Approximate values from a learned model for possibly hypothetical materials.

With ML-RPBE, we obtain for the (001) face of monoclinic Sc<sub>3</sub>PS<sub>3</sub> (P2<sub>1</sub>/m, no. 11) an adsorption energy of H by RPBE of 0.52 eV.
With ML-r²SCAN, we obtain for the (101) face of monoclinic Si<sub>4</sub>Ge<sub>2</sub>Te<sub>8</sub>SeS<sub>3</sub> (Pm, no. 6) an adsorption energy of OH by r2SCAN of -0.26 eV.
Calculations on the (010) face of orthorhombic CdGeN<sub>2</sub> (Pmc2<sub>1</sub>, no. 26) with ML-RPBE yield an adsorption energy of H by RPBE of -0.66 eV.
Calculations on the (110) face of cubic ZnCa<sub>3</sub>Te<sub>4</sub> (P-43m, no. 215) with an ML model of the study of adsorption in HSE06 (starting from r²SCAN+rVV10's structures) yield an adsorption energy of S by HSE06 of -0.14 eV.
Calculations on the (0001) face of rhombohedral Ca<sub>3</sub>EuO<sub>4</sub> (R-3m, no. 166) with ML-r²SCAN yield an adsorption energy of H by r2SCAN of -0.63 eV.
Calculations on the (100) surface of AuZnAl (F-43m) with ML-RPBE yield an adsorption energy of H by RPBE of 0.01 eV.
Calculations on the (103) face of tetragonal SmCuAsO (P4/nmm, no. 129) with ML-RPBE yield an adsorption energy of CO by RPBE of -0.41 eV.
Calculations on the (113) face of orthorhombic ThTiReTcW<sub>2</sub>C<sub>5</sub> (Pmm2, no. 25) with ML-RPBE yield an adsorption energy of S by RPBE of -2.48 eV.
Calculations on the (010) face of orthorhombic Mg<sub>3</sub>Ni<sub>2</sub>Si<sub>3</sub> (Cmcm, no. 63) with an ML model of the study of adsorption in HSE06+D4 (starting from r²SCAN's structures) yield an adsorption energy of S by HSE06+D4 of -1.90 eV.
Calculations on the (001) face of tetragonal HfZrRh (P4/nmm, no. 129) with an ML model of the study of adsorption in HSE06 (starting from r²SCAN's structures) yield an adsorption energy of Cl by HSE06 of -2.67 eV.
With ML-BEEF-vdW, on RPBE's structures, we obtain for the (100) face of tetragonal TiMoC (P4/nmm, no. 129) an adsorption energy of O by BEEF-vdW of -2.56 eV.
With an ML model of the study of adsorption in HSE06+D4 (starting from r²SCAN's structures), we obtain for the (151) face of orthorhombic PtCoSe<sub>3</sub> (Cmcm, no. 63) an adsorption energy of OH by HSE06+D4 of 0.67 eV.
Calculations on the (001) surface of BaCo2Ge2 (I4/mmm) with an ML model of the study of adsorption in HSE06+D4 (starting from r²SCAN's structures) yield an adsorption energy of F by HSE06+D4 of -1.98 eV.
Calculations on the (01-1) face of triclinic ordered ZrSn<sub>0.125</sub>Si<sub>0.875</sub> (P-1, no. 2) with ML-RPBE yield an adsorption energy of H by RPBE of -0.20 eV.
Calculations on the (110) face of tetragonal ordered CuAl<sub>0.5</sub>Ga<sub>0.5</sub>Te<sub>2</sub> (I-4, no. 82) with an ML model of the study of adsorption in HSE06 (starting from r²SCAN's structures) yield an adsorption energy of CO by HSE06 of -0.58 eV.
With ML-RPBE, we obtain for the (103) surface of BaPtIn2Ge (I4mm) an adsorption energy of H by RPBE of -0.15 eV.
Calculations on the (010) face of orthorhombic YTe<sub>4</sub> (Pmna, no. 53) with an ML model of the study of adsorption in HSE06 (starting from r²SCAN's structures) yield an adsorption energy of S by HSE06 of 0.79 eV.
With ML-RPBE, we obtain for the (110) face of cubic LaAlO<sub>3</sub> (Pm-3m, no. 221) an adsorption energy of N by RPBE of 2.12 eV.
Calculations on the (0001) surface of CoAu2 (P-3m1) with an ML model of the study of adsorption in HSE06+D4 (starting from r²SCAN's structures) yield an adsorption energy of CO by HSE06+D4 of -0.49 eV.
Calculations on the (010) face of monoclinic Cu<sub>2</sub>SiHg<sub>3</sub> (Cc, no. 9) with ML-RPBE yield an adsorption energy of H by RPBE of 0.18 eV.
Calculations on the (11-23) face of hexagonal Y<sub>3</sub>Mo<sub>30</sub>Se<sub>38</sub>S<sub>4</sub> (P-6m2, no. 187) with ML-RPBE yield an adsorption energy of OH by RPBE of -0.57 eV.
With ML-r²SCAN, we obtain for the (312) face of tetragonal ordered In<sub>0.5</sub>Al<sub>0.5</sub>Bi (I-42d, no. 122) an adsorption energy of H by r2SCAN of 0.37 eV.
Calculations on the (010) surface of Mg3TiIrO7 (Cmcm) with ML-RPBE yield an adsorption energy of O by RPBE of 2.48 eV.
With ML-r²SCAN, we obtain for the (321) face of cubic Mg<sub>3</sub>Al<sub>2</sub>Ge<sub>3</sub>As<sub>8</sub> (I-43m, no. 217) an adsorption energy of COOH by r2SCAN of -1.14 eV.